# Machine-learning estimates for known or invented materials (not calculations)

With ML-r2SCAN+rVV10, we obtain for amorphous Ge34Si31Ga7Se28 (remark: a learned potential made the glass) a Young's modulus of 67 GPa.
Calculations on the interchange of one Ru atom and one V atom in cubic VRu (Pm3̄m) (charge: 0) with ML-r²SCAN yield an energy to exchange two nearby atoms of 0.74 eV.
With ML-r²SCAN, we obtain for monoclinic La₂Ti₂SiO₉ (112̄) (C2/m) an ionization energy of 6.44 eV.
With ML-r2SCAN+rVV10, we obtain for orthorhombic antiperovskite Ba₃GeO(010)/rhombohedral molybdenum disulfide (0001) (remark: this method failed a lab check) a work of separation of 0.67 J/m².